None of the values below was calculated or measured; each is a machine-learned estimate of what the named method would yield. Some random noise has been added.

With surrogate r²SCAN, the segregation energy (minimum dopant energy over interface sites minus its energy within the semiconductor) for the W_i defect located at the SiGe(001)/trinickel silicide (Cu3Au type) boundary (remark: an idealized interface) is -2.7 eV.
The surrogate r²SCAN data give the interfacial segregation energy (energy at the preferred interface site, taking the semiconductor interior as zero) for an interstitial F atom at the junction of AuGa and germanium(110) (remark: an idealized interface) as -1.11 eV.
For the W interstitial at the interface of SiGe(110) with an overlayer of lanthanum (fcc) (remark: an idealized interface), the dopant segregation energy (positive if the dopant prefers the semiconductor interior to every interface site) expected from surrogate r²SCAN is -1.7 eV.
Entry for an extra F atom between lattice sites at the buried interface of lanthanum monosilicide-covered SiGe(001) (remark: an idealized interface): surrogate r²SCAN dopant segregation energy (positive if the dopant prefers the semiconductor interior to every interface site) = about -2.3 eV.
What does surrogate r²SCAN give for the segregation energy of the N-on-Ge substitution at the interface that germanium(001) forms with zirconium disilicide (C49) (remark: an idealized interface)? -3.95 eV.
Going by surrogate r²SCAN, the interfacial dopant segregation energy for an extra Pt atom between lattice sites where RhSb meets silicon(001) (remark: an idealized interface) should be -2.1 eV.
For the NbPtSi/germanium(001) interface with interstitial Al (remark: an idealized interface), the dopant segregation energy (positive if the dopant prefers the semiconductor interior to every interface site) at the surrogate r²SCAN level of theory is about -3.4 eV.
Q: What is the surrogate r²SCAN best-site segregation energy for Zn on a host lattice site at the junction of BaGe₆ (relaxed from COD 4341768) and silicon(110) (remark: an idealized interface)? A: about -1.2 eV.
Property: bulk-to-interface segregation energy; system: a single Ag interstitial at the interface that silicon(001) forms with titanium dioxide (remark: an idealized interface; a learned potential made the glass); surrogate r²SCAN value: -1.25 eV.
For the dopant segregation energy (best interface site relative to the semiconductor interior, negative if the interface is preferred) of the C-on-Si substitution at the IrGa (relaxed from COD 1523837)/silicon(110) interface (remark: an idealized interface), surrogate r²SCAN yields 0.0 eV.
Surrogate r²SCAN puts the segregation energy (energy change on moving the dopant from inside the semiconductor to its most stable interface site) for Ti₃Au (relaxed from COD 1510314) on germanium(110) with a single O interstitial at the interface (remark: an idealized interface) at -1.4 eV.
Surrogate r²SCAN puts the segregation energy per dopant atom for the Fe interstitial at the interface of germanium(001) with an overlayer of rhenium (remark: an idealized interface) at about -3.3 eV.
Within surrogate r²SCAN, the energy of segregation (dopant at the optimal interface site minus dopant in the semiconductor) for the nickel disilicide/germanium(111) heterointerface hosting an interstitial Pt atom (remark: an idealized interface) comes to about -1.1 eV.
For reference, the surrogate r²SCAN bulk-to-interface transfer energy (dopant energy at the best interface site minus that in the semiconductor) for In at a site normally held by Si at the silicon(110) face beneath a layer of TaIr₃ (remark: an idealized interface) is -1.6 eV.
Surrogate r²SCAN | Al at a site normally held by Si at the interface that silicon(001) forms with TaSn₂ (relaxed from COD 1527604) (remark: an idealized interface) | interfacial segregation energy (energy at the preferred interface site, taking the semiconductor interior as zero) | -1.51 eV
